# A fitted model's guesses for real and hypothetical materials (not simulated directly)

Compound; Space group; Case; Method; Remark; Result
AlSn4Sr2Zn3; P-4m2; -; ML-DFT (r2SCAN); -; formation energy -0.37 eV atom⁻¹
a-Ti0.62Hf0.21Mg0.17O1.83; -; -; ML-r²SCAN+rVV10; a learned potential made the glass; formation energy E_f -3.37 eV atom⁻¹
IrNdO11PdSr3Tb2; P2_1/c; at 300 kelvin; ML-DFT (r2SCAN); -; isotopically pure lattice thermal conductivity 2.67 W/m·K
CoScW(001) surface; Pnma; -; ML-RPBE; -; RPBE adsorption energy of H -0.81 eV
In15IrO64SbV15; P1; -; ML-DFT (r2SCAN); without LO-TO splitting; highest optical phonon frequency at Γ 947 cm-1
a-ZrBMgOxNy (Zr:B:Mg = 57:22:21, O:N = 64:36); -; -; ML-r²SCAN+rVV10; a learned potential made the glass; density (d) 4.58 g cm⁻³
cadmium in hexagonal close-packed cobalt at 700 K; -; -; ML-DFT (r2SCAN); -; free energy of solute segregation to grain boundaries -0.58 eV
K2O3Sn2; R32; N substituting for O; ML-hybrid DFT (HSE06); further charges may be stable; trap level Et − Ev (+1/0) 0.01 eV